Estimates, from a fitted model

# ML-estimated band gap [electronvolts]; ML-estimated formation enthalpy [eV/atom]; ML-estimated Young's modulus [GPa]; ML-estimated volume per atom V₀ [Å³]; ML-estimated static dielectric constant
Ag2 Ge1 Mn1 S4 | 2.35, -0.51, 47, 22, 9
Gd1 Te4 V1 | 0.24, -0.8, 43, 29, 17
Cs1 Cu1 | 2.35, 0.10, 11, 42, 8.0
Cl1 Gd1 O2 Sr1 (Cmcm) | 5.45, -3.4, 100, 18.6, 14
Na2CaSnSe4 | 2.36, -1.2, 33, 26, 13
Ga1.01Sb0.99Se0.006 | 0.69, -0.22, 80, 28, 16
Ga0.8Bi0.2O | 2.12, -1.8, 110, 14.6, 15
AgAlPbSe3 | 1.61, -0.62, 39, 25, 21
Ag1 Cr1 Se2 Te2 Zr1 | 0.37, -0.76, 52, 24, 25
Y3Al3Sc2S9O3 | 2.77, -2.4, 110, 18.5, 14
Cd0.88Hg0.12Se | 1.24, -0.66, 43, 28, 11
Ge3 Na1 O14 Y5 | 5.50, -3.1, 140, 13.5, 12
Ag5 As2 Rb1 S8 | 1.99, -0.30, 34, 24, 10
Ag2 S6 Sb2 Sn1 | 1.55, -0.32, 40, 23, 37
AlCs3Se3 | 3.29, -1.4, 18, 39, 7.3
La2Zn2RuRh2O10 | 1.28, -2.1, 140, 12.1, 18
Mg0.92Ca0.08Cr2O4 | 3.01, -2.6, 190, 10.4, 9
Na0.35H0.15Pb1.75GeS4 | 2.10, -0.54, 38, 24, 35
Cu1 Ge2 Li3 N6 Sr3 | 2.22, -0.70, 130, 13.5, 16
Ag1 Cs1 Ir1 Se3 | 0.98, -0.58, 34, 27, 10
CoZr0.9Sn0.1O3 | 2.70, -2.6, 200, 11.2, 20
Ga1.29In0.71Se3 | 2.21, -0.75, 51, 26, 11
O6 Pt1 V1 Y2 | 1.28, -2.8, 180, 11.8, 17
Au2 Dy4 O9 | 2.37, -2.7, 170, 13.5, 14